Neural-network predictions

We ran ML-r²SCAN+rVV10 on amorphous Hf66Mg22Zr12 oxide (remark: a learned potential made the glass) and found that its Young's modulus of elasticity is 146 GPa.
We ran ML-DFT (r2SCAN) on Ag1 Mn4 Ti5 (P4/mmm) and found that its shear modulus μ is 53 GPa.
When the (100) surface of Ag2SrSnTe2Se2 (C2) is calculated with ML-r²SCAN+rVV10, the ionization potential is 5.06 eV.
When a SrPd gate electrode on hafnium silicate is calculated with ML-DFT (r2SCAN) (remark: a learned potential made the glass; this method failed a lab check), the Φm,eff is 3.69 eV.
When a solid solution of thallium in copper at a temperature of 850 K is calculated with ML-DFT (r2SCAN), the grain boundary segregation free energy is -0.72 eV.
When the Ir27 Os8 Ta5 (10-12) surface (P-6m2) is calculated with ML-DFT (r2SCAN), the surface energy σ is 3.17 J/m2.
When Ga1 Nb2 O14 Sb3 (R-3m) is calculated with ML-r²SCAN+rVV10, the estimated band gap Eg is 2.81 eV.
When the Nb1 O4 V1 (110) surface (I4_1md) (from the bulk band edges) is calculated with ML-hybrid DFT (HSE06), the ionization potential is 7.17 eV.
We ran ML-r²SCAN+rVV10 on P-62m TaN(11-20) on P-3m1 CaMg2Bi2(10-11) (remark: this method failed a lab check) and found that its work of separation (WoS) is 0.99 J/m2.
We ran ML-r²SCAN+rVV10 with HSE06 band edges on the aluminum antimonide (100)/LaAsTe (001) interface and found that its VBO (film − the substrate) is 0.05 eV.
When Ba2SiTe2Se2 (P21/m) is calculated with ML-r²SCAN+rVV10 (remark: without LO-TO splitting), the highest optical phonon frequency at Γ is 415 cm-1.
We ran ML-DFT (r2SCAN) on Cs2 F5 K1 O1 Ru1 (I4mm) and found that its conduction-band effective mass is 21.8 m₀.
We ran ML-r²SCAN+rVV10 on P-31m InSiTe3(0001) on R3m MoS2(0001) (remark: this method failed a lab check) and found that its work of separation (WoS) is 0.27 J/m2.
We ran ML-r²SCAN+rVV10 on a-HfSiYON (25.3 at.% Hf, 6.5 at.% Si, 4.3 at.% Y, 51.1 at.% O and 12.8 at.% N) (remark: a learned potential made the glass) and found that its energy of formation is -3.18 eV atom⁻¹.
We ran ML-DFT (r2SCAN) on Ge2 Ir1 Ru1 (Pmc2_1) and found that its bulk modulus K is 199 GPa.
We ran ML-DFT (r2SCAN) on the Be1 Mg1 Sn1 (331) surface (F-43m) and found that its surface energy σ is 0.89 J/m2.
When Ni4 Sb12 Sn1 (Im-3) is calculated with ML-DFT (r2SCAN), the formation energy is -0.07 eV atom⁻¹.
When the bismuth scandate (010)/lanthanum disilicate (011) interface is calculated with ML-r²SCAN+rVV10 with HSE06 band edges, the VBO (film − the substrate) is 0.20 eV.
When P63mc BeO(10-10) on Pnma GeSe(001) is calculated with ML-r²SCAN+rVV10 with HSE06 band edges, the VBO (film − the substrate) is -3.53 eV.
We ran ML-hybrid DFT (HSE06) on Cu4 Ga2 Lu1 O4 Se4 Y1 (P4mm) and found that its estimated band gap Eg is 1.41 eV.
When the Pd4 Pt1 Zn5 (102) surface (P4/mmm) is calculated with ML-DFT (r2SCAN), the surface energy σ is 1.48 J/m2.
We ran ML-r²SCAN+rVV10 with HSE06 band edges on single-layer WSi2N4/dicalcium nitride (remark: this method failed a lab check) and found that its n-type Schottky barrier is 0.20 eV.
When Li16 O1 S1 Te6 (I-4) is calculated with ML-DFT (r2SCAN), the estimated band gap Eg is 3.30 eV.
When amorphous Si70Ti30 oxynitride with 32% N is calculated with an ML model of a learned potential, the mass density is 2.95 g/cc.